# Output of a DFT surrogate for real and hypothetical materials

When Fm-3m Co2FeAl(111) on Fm-3m Rb2Te(110) is calculated with ML-r2SCAN+rVV10 with HSE06 band edges (remark: this method failed a lab check), the barrier height Φ$_{Bn}$ is 0.4 eV. When AgMg$_{2}$GaTe$_{4}$ (space group I-4) (temperature: 300) is calculated with ML-r²SCAN, the average LTC at 300 K excluding isotope scattering, from r2SCAN Boltzmann transport calculations is 2.9 W m-1 K-1. When an In$_{3}$Pt electrode on Al$_{2}$O$_{3}$ is calculated with ML-r²SCAN (remark: a learned potential made the glass; this method failed a lab check), the effective work function is 4.0 eV. We ran ML-GGA-PBEsol on LiCo$_{2}$Si (space group Fm-3m) and found that its estimated energy gap is 0.0 eV. We ran ML-r²SCAN on the (211) facet of zinc orthostannate (space group Imma) and found that its specific surface energy is 1.3 J m-2. We ran ML-r2SCAN+rVV10 with HSE06 band edges on the KCl(110)/PtS(110) heterojunction and found that its valence band lineup (film measured from the substrate) is -3.1 eV. When largely disordered MgNb on amorphous ZrO2 is calculated with ML-r²SCAN (remark: a learned potential made the glass; this method failed a lab check), the effective work function is 3.5 eV. When CaGaCu$_{2}$F$_{11}$ (space group P2$_{1}$) is calculated with ML-r²SCAN (remark: without LO-TO splitting), the highest optical phonon frequency at Γ is 641 cm-1.